Estimates only: a machine-learned model predicted what each named method would give, and no value below is a calculation or measurement. Some random noise has been added.

For the work of adhesion (energy per area to part the interface into relaxed surfaces, leaving the impurity where the energy is lower) for Nb(110) deposited over 1.1e15 atoms/cm² of Mg on wurtzite-type GaN(10-10) (remark: this method failed its lab check), the estimated r2SCAN+rVV10 value is 2.4 J/m².
Turning to Pt(111) deposited over O at 13.6 atoms per nm² on Ni2B(101) (CuAl2 structure) (remark: not checked against measurements), the estimated r2SCAN interfacial work of separation (both surfaces relaxed, impurity retained by the one that binds it more strongly) amounts to 0.1 J/m².
Our estimated r2SCAN estimate of the relaxed adhesion energy (work per area to split the interface, minimized over which surface keeps the impurity) for Pd(001) bonded to O-ended PtCoO2(0001) (delafossite structure) with N at a coverage of 3/4 ML in between (remark: not checked against measurements) is 0.40 J/m².
For a system consisting of the Rh(001)/PtCoO2(01-12) (delafossite structure) boundary decorated with B at 0.58 monolayer coverage (remark: this method has passed no lab check, and failed one on pairs that react), the estimated r2SCAN+rVV10 relaxed film-substrate work of separation is about 2.6 J/m2.
Evaluating the work of adhesion (energy per area to part the interface into relaxed surfaces, leaving the impurity where the energy is lower) for the interface between Cu(001) and W5Si3(101) (W5Si3 structure) containing Mn at a dose of 3.9e14 cm^-2 (remark: this method has passed no lab check, and failed one on pairs that react) with estimated r2SCAN+rVV10 gives 3.5 J/m2.
The interfacial work of separation that estimated r2SCAN+rVV10 assigns to the Pt(111)/La-ended La2SiO5(010) (X1 oxyorthosilicate structure) interface after the addition of 1.1e15 atoms/cm² of Mg (remark: this method failed a lab check: a work of adhesion's change between two substrates) is about 1.69 J/m2.
In the estimated r2SCAN+rVV10 description of a layer of Pb(001) on a substrate of tugarinovite-type WO2(111) with 1.44 ML of N sandwiched between them (remark: this method has passed no lab check, and failed one on pairs that react), the relaxed separation work (lower of the values for leaving the impurity on the film or on the substrate) is 0.6 J/m².
Going by estimated r2SCAN+rVV10, the impurity-modified work of separation for the Pt(001)-on-RuO2(100) (rutile structure) interface carrying 10.8 atoms/nm² of F (remark: this method has passed no lab check, and failed one on pairs that react) should be 2.12 J/m².
Based on estimated r2SCAN+rVV10, the relaxed work of separation (impurity left on the energetically preferred surface) for a film of Ir(001) on fluorite-type CaF2(111) with C at a dose of 3.9e14 cm^-2 at the interface (remark: this method failed a lab check: a work of adhesion's change between two substrates) is estimated at 0.5 J/m².
In this work, the relaxed separation work (lower of the values for leaving the impurity on the film or on the substrate) for Os(0001) bonded to Pd2Si(11-21) (Fe2P structure) with an amount of Cl equivalent to 1/2 ML in between (remark: not checked against measurements) at the estimated r2SCAN level is 0.10 J/m².
Method: estimated r2SCAN; property: impurity-modified work of separation; structure: Cu(001) on Fe2P-type Pd2Si(11-21) with Cl at a coverage of 0.94 ML trapped beneath the film (remark: not checked against measurements); value: 1.7 J/m2.
Turning to a film of Pt(111) on LiNbO3(11-20) (lithium niobate structure) with 12.2 atoms/nm² of F at the interface (remark: this method failed a lab check: a work of adhesion's change between two substrates), the estimated r2SCAN+rVV10 work of separation after relaxation amounts to 1.4 J/m2.
With the estimated r2SCAN functional, the work of separation for Re(0001) on tungsten carbide-type MoC(10-10) with 4.9 atoms/nm² of C trapped beneath the film (remark: not checked against measurements) works out to 3.7 J/m².
The estimated r2SCAN result for the work of separation after relaxation of the Ag(001)/MoB2(10-14) (rhombohedral MoB2 structure) junction incorporating a sheet density of 1.0e15 Al atoms per cm² (remark: not checked against measurements) is about 2.15 J/m2.
The interfacial work of separation (both surfaces relaxed, impurity retained by the one that binds it more strongly) for TiAl(101) bonded to rock salt-type CaO(001) with 0.60 ML of Al in between (remark: this method failed a lab check: a work of adhesion's change between two substrates), according to estimated r2SCAN+rVV10, is 1.0 J/m2.
